Surrogate-model predictions

Q: What does ML-predicted r2SCAN+rVV10 give for a hexagonal Be(0001)/TaN(10-11) [P-6m2] junction?
A: The ideal work of separation is 4.04 J/m^2.

Task: estimate the ML-predicted r2SCAN+rVV10 result for a β-Mo2N(001)/rock-salt NaH(100) junction (remark: this method failed a lab check: work of separation).
Answer: ideal work of separation 1.24 J/m^2

Q: What does ML-predicted r2SCAN+rVV10 give for a tetragonal Ta2Si(112)/rock-salt InTe(111) junction?
A: The ideal work of separation is 2.26 J/m^2.

Task: estimate the ML-predicted r2SCAN+rVV10 result for an orthorhombic BiInO3(010)/cubic RbAu(110) junction.
Answer: ideal work of separation 0.83 J/m^2

Task: estimate the ML-predicted r2SCAN+rVV10 result for a D022 NbGa3(112)/cubic ScAl3(110) junction.
Answer: ideal work of separation 2.46 J/m^2

Q: What does ML-predicted r2SCAN+rVV10 give for an orthorhombic YSi(010)/cubic CdS(110) junction (remark: this method failed a lab check: work of separation)?
A: The ideal work of separation is 1.42 J/m^2.

Q: What does ML-predicted r2SCAN+rVV10 give for P6/mmm YSi2(10-10) on F-43m SiGe(110) (remark: this method failed a lab check: work of separation)?
A: The ideal work of separation is 1.48 J/m^2.

Q: What does ML-predicted r2SCAN+rVV10 give for a body-centered tetragonal In(101)/cubic Mo3Ge(111) junction?
A: The ideal work of separation is 2.92 J/m^2.

Q: What does ML-predicted r2SCAN+rVV10 give for P63/mmc Ti2AlN(0001) on Fm-3m SrF2(110) (remark: this method failed a lab check: work of separation)?
A: The ideal work of separation is 0.62 J/m^2.

Task: estimate the ML-predicted r2SCAN+rVV10 result for Fm-3m TaN(100) on C2/m Ni3Sn4(20-1).
Answer: ideal work of separation 1.91 J/m^2

Q: What does ML-predicted r2SCAN+rVV10 give for a hexagonal WC(10-10)/orthorhombic CsPbBr3(010) junction (remark: this method failed a lab check: work of separation)?
A: The ideal work of separation is 0.53 J/m^2.

Task: estimate the ML-predicted r2SCAN+rVV10 result for a rhombohedral RbTmS2(0001)/orthorhombic Sr2PdO3(001) junction.
Answer: ideal work of separation 0.31 J/m^2

Task: estimate the ML-predicted r2SCAN+rVV10 result for the In(101)/Mo2B(101) interface (remark: this method has passed no lab check, and failed one on pairs that react).
Answer: ideal work of separation 2.69 J/m^2

Task: estimate the ML-predicted r2SCAN+rVV10 result for a cubic Mo3Si(111)/hexagonal Pt2Si3(0001) junction.
Answer: ideal work of separation 4.29 J/m^2

Q: What does ML-predicted r2SCAN+rVV10 give for a cubic HfC(100)/trigonal La2O3(0001) junction (remark: this method failed a lab check: work of separation)?
A: The ideal work of separation is 1.44 J/m^2.

Q: What does ML-predicted r2SCAN+rVV10 give for a B2 TbMg(111)/hexagonal Pd2Si(0001) junction?
A: The ideal work of separation is 3 J/m^2.

Q: What does ML-predicted r2SCAN+rVV10 give for an orthorhombic Sc2Se3(001)/cubic SiGe(110) junction?
A: The ideal work of separation is 1.34 J/m^2.

Task: estimate the ML-predicted r2SCAN+rVV10 result for a cubic Fe(110)/tetragonal TiAl3(101) junction.
Answer: ideal work of separation 4.07 J/m^2

Q: What does ML-predicted r2SCAN+rVV10 give for a rhombohedral PdCoO2(01-15)/monoclinic HfO2(10-1) junction (remark: this method failed a lab check: work of separation)?
A: The ideal work of separation is 1.67 J/m^2.

Task: estimate the ML-predicted r2SCAN+rVV10 result for a hexagonal VB2(10-12)/fcc Au(110) junction.
Answer: ideal work of separation 3.17 J/m^2

Task: estimate the ML-predicted r2SCAN+rVV10 result for R-3 ZnTiO3(10-14) on Pm-3m CsBr(110).
Answer: ideal work of separation 0.38 J/m^2

Q: What does ML-predicted r2SCAN+rVV10 give for R-3m NiCl2(0001) on P63/mmc K3Sb(0001)?
A: The ideal work of separation is 0.33 J/m^2.

Q: What does ML-predicted r2SCAN+rVV10 give for a tetragonal CuGaSe2(103)/orthorhombic OsP2(010) junction?
A: The ideal work of separation is 1.32 J/m^2.

Q: What does ML-predicted r2SCAN+rVV10 give for Pm-3m Cu3Au(110) on Pm-3m ErMg(111)?
A: The ideal work of separation is 3.2 J/m^2.

Q: What does ML-predicted r2SCAN+rVV10 give for a cubic SrTl(111)/C15 ScNi2(100) junction?
A: The ideal work of separation is 2.11 J/m^2.

Q: What does ML-predicted r2SCAN+rVV10 give for a γ′-Cu3Al(100)/cubic ScB12(111) junction?
A: The ideal work of separation is 4.24 J/m^2.

Q: What does ML-predicted r2SCAN+rVV10 give for Pd(111) on LaAlO3(10−14) (rhombohedral perovskite structure) (remark: this method failed a lab check: a work of adhesion's change between two substrates)?
A: The ideal work of separation is 1.35 J/m^2.

Q: What does ML-predicted r2SCAN+rVV10 give for the Pt3Sn(111)/Mo2N(001) interface (remark: this method has passed no lab check, and failed one on pairs that react)?
A: The ideal work of separation is 3.18 J/m^2.

Q: What does ML-predicted r2SCAN+rVV10 give for a body-centered tetragonal In(110)/cubic RbCl(100) junction (remark: this method failed a lab check: work of separation)?
A: The ideal work of separation is 0.25 J/m^2.

Q: What does ML-predicted r2SCAN+rVV10 give for I41/a BaWO4(112) on R-3m RbSmO2(10-14)?
A: The ideal work of separation is 0.75 J/m^2.

Q: What does ML-predicted r2SCAN+rVV10 give for P2/c YTaO4(001) on R-3c Cr2O3(01-12)?
A: The ideal work of separation is 2.38 J/m^2.

Q: What does ML-predicted r2SCAN+rVV10 give for a tetragonal Nb5Si3(110)/β-Ta2N(10-10) junction?
A: The ideal work of separation is 4.99 J/m^2.